Estimates, from a fitted model

For each compound: ML-estimated bandgap [eV]; ML-estimated Debye temperature [K]
CuTiS2 is 0.79 338
Ni0.74Fe0.26O is 3.0 543
H1.9Cl0.1 (P6_3/mmc, hexagonal) is 11.9 161
Nb2AgTaS10 is 1.0 257
Y3CuSnO7 is 2.8 432
Cu0.65Ga0.615Ge0.1875Si0.1875S2 is 2.5 329
CsGdZnO3 is 4.6 286
SrGeS2 (P2_1/c, monoclinic) is 2.3 265
Ag3Al3Na2Nb2O12 is 3.2 404
KRbH2 is 4.7 237
Rb1.2Dy2Cu2.8Se5 is 1.7 217
Li2In1.9Ga0.1GeSe6 is 2.3 212
H2TeZn2O6 (P63/mcm) is 3.6 400
SnTl6Sb2Se7 is 1.2 121
Cr2SiTe3 is 0.58 221
YFe3B4O12 is 2.6 583
K2B8O13 is 6.4 456
Eu2Sb6S11 is 1.1 218
KSn2As3 is 0.75 194
LiBiSe2 is 0.21 204
Rb2SCl6 (Fm-3m, cubic) is 2.6 178
K3AgSn2.94Ge0.06Se8 is 1.8 159
Sr2P2H4O9 is 7.3 412
Ga0.9In0.1P is 2.2 420